## trigonal Ge2Nb2N5 (space group P-3m1)
ML-r²SCAN results
estimated band gap: 0.0 eV